{"formula": "non-crystalline germanium boron oxynitride (Ge₀.₈₅B₀.₁₅O₀.₈₄₅N₀.₇₂)", "xc": "ML-r2SCAN+rVV10", "remark": "a learned potential made the glass", "formation energy relative to the pure elements [eV/atom]": -1.09}
{"formula": "hexagonal beryllium oxide (101̄0)/rhombohedral yttrium oxyfluoride (0001)", "xc": "ML-r2SCAN+rVV10 with HSE06 band edges", "Ev(BeO) - Ev(YOF) [eV]": -0.05}
{"formula": "C₁₄H₁₃N₃O", "sg": "P2₁", "case": "neutral H vacancy, H-rich growth conditions", "xc": "ML-r2SCAN+rVV10", "E_form [eV]": 1.78}
{"formula": "NiCuSc₅Er₅Se₈", "sg": "I4/m", "xc": "ML-r2SCAN meta-GGA", "incompressibility [GPa]": 81}
{"formula": "amorphous Ga52In25Zn19Al4 oxide", "xc": "ML-r2SCAN+rVV10", "remark": "a learned potential made the glass", "elastic modulus (E) [GPa]": 108}
{"formula": "Pd alloyed with K (T = 600 K)", "xc": "ML-r2SCAN meta-GGA", "GB segregation free energy [eV]": -0.96}
{"formula": "SnAs2O7", "sg": "C2/m", "case": "Sn and As on each other's sites, charge: 0", "xc": "ML-r2SCAN meta-GGA", "energy cost of swapping two nearby atoms [eV]": 2.54}
{"formula": "ZnAg₂GeTe₄", "sg": "I4̄", "case": "(123) facet", "xc": "ML-r2SCAN+rVV10", "E_surf [J/m2]": 0.47}
{"formula": "AlCr4Se8", "sg": "F-43m", "case": "(100) surface", "xc": "ML-DFT (PBEsol)", "work function Φ [eV]": 5.47}
{"formula": "orthorhombic dinickel silicide (100) with a cubic zirconium carbide (100) overlayer", "xc": "ML-r2SCAN+rVV10", "remark": "this method failed a lab check", "interface separation energy [J/m2]": 3.24}
{"formula": "NiIr2Pd", "sg": "P-4m2", "case": "(332) surface", "xc": "ML-r2SCAN meta-GGA", "r2SCAN Ead(H₂O) [eV]": -0.59}
{"formula": "rhenium(101̄0) contact to 1L-ZrS₃", "xc": "ML-r2SCAN+rVV10", "unrelaxed W_sep [J/m2]": 4.91}
{"formula": "Th₂LiAsN₂", "sg": "P3₁21", "xc": "ML-r2SCAN meta-GGA", "incompressibility [GPa]": 99}
{"formula": "CdMgSi₂P₄", "sg": "I4̄", "case": "P vacancy, under the most favorable growth conditions for the defect", "xc": "ML-r2SCAN+rVV10 with HSE06 band edges", "remark": "further charges may be stable", "ΔHf (EF = E_VBM + Eg/2) [eV]": 2.57}
{"formula": "non-crystalline Si₀.₇B₀.₂₁Li₀.₀₉Ox", "xc": "ML-r2SCAN meta-GGA", "remark": "a learned potential made the glass", "εs": 4.11}
{"formula": "junction between GaAs₀.₆₈₇₅P₀.₃₁₂₅ and GaAs₀.₇₅Sb₀.₂₅ on InP(110)", "xc": "ML-HSE06 + SOC", "remark": "this method failed a lab check", "Ev(GaAs₀.₆₈₇₅P₀.₃₁₂₅) - Ev(GaAs₀.₇₅Sb₀.₂₅) [eV]": -0.23}
{"formula": "Sr2P2Se6", "sg": "P21/c", "case": "(100) surface", "xc": "ML-r2SCAN meta-GGA", "r2SCAN Ead(H₂O) [eV]": -0.76}
{"formula": "Bi₄BeCs₆I₂Br₁₈", "sg": "P2/m", "xc": "ML-r2SCAN+rVV10", "remark": "without LO-TO splitting", "highest-frequency Γ mode without LO–TO splitting [1/cm]": 408}
{"formula": "NiW5Si4", "sg": "P4/m", "case": "(100) surface", "xc": "ML-r2SCAN meta-GGA", "work function Φ [eV]": 4.57}
{"formula": "Ta₁₆Ca₈O₃₁", "sg": "Pm", "case": "(101̄) facet, from the bulk band edges", "xc": "ML-HSE06 hybrid DFT", "ionization energy [eV]": 3.23}
{"formula": "Ni₄Al₄La₃Ca", "sg": "P6̄2c", "xc": "ML-r2SCAN meta-GGA", "free-carrier plasma frequency [eV]": 2.77}
{"formula": "RuTi₂Zr", "sg": "Immm", "xc": "ML-r2SCAN meta-GGA", "ΔEf [eV/atom]": -0.39}
{"formula": "amorphous Sb47Y27Ta26 oxide", "xc": "an ML model of a learned potential", "ρ [g cm⁻³]": 5.40}
{"formula": "Be₇SiN₆", "sg": "Ibam", "xc": "ML-r2SCAN meta-GGA", "direction-averaged phonon thermal conductivity of the isotopically pure crystal at room temperature from the Boltzmann transport equation with r2SCAN [W/m·K]": 29.9}
{"formula": "Cs3Mn2Sn4Cl15", "sg": "C2/m", "xc": "ML-r2SCAN+rVV10", "me* [mₑ]": 0.96}
{"formula": "junction between In₀.₈₁₂₅Ga₀.₁₈₇₅As and In₀.₁₈₇₅Al₀.₈₁₂₅As₀.₃₇₅Sb₀.₆₂₅ on AlSb(001)", "xc": "ML-HSE06 + SOC", "remark": "this method failed a lab check", "Ev(In₀.₈₁₂₅Ga₀.₁₈₇₅As) - Ev(In₀.₁₈₇₅Al₀.₈₁₂₅As₀.₃₇₅Sb₀.₆₂₅) [eV]": -0.02}
{"formula": "cubic gallium antimonide (110)/orthorhombic strontium zirconate (010)", "xc": "ML-r2SCAN+rVV10 with HSE06 band edges", "Ev(GaSb) - Ev(SrZrO₃) [eV]": 3.50}
{"formula": "non-crystalline Al₀.₈₅Nb₀.₀₈Zr₀.₀₇Ox", "xc": "ML-r2SCAN+rVV10", "remark": "a learned potential made the glass", "elastic modulus (E) [GPa]": 155}
{"formula": "non-crystalline Si₀.₈Zr₀.₁₂Pb₀.₀₈Ox", "xc": "ML-r2SCAN+rVV10", "remark": "a learned potential made the glass", "ρ [g cm⁻³]": 2.97}
{"formula": "cubic bismuth orthosilicate (100) with a cubic hafnium nitride (100) overlayer", "xc": "ML-r2SCAN+rVV10", "remark": "this method failed a lab check", "interface separation energy [J/m2]": 2.02}
{"formula": "ScCuSrTe₂S", "sg": "Cmcm", "xc": "ML-r2SCAN meta-GGA", "hole effective mass [mₑ]": 0.44}
{"formula": "LaAl3VCo2O9", "sg": "I212121", "case": "(110) surface", "xc": "ML-r2SCAN+U+rVV10", "ionization energy [eV]": 4.03}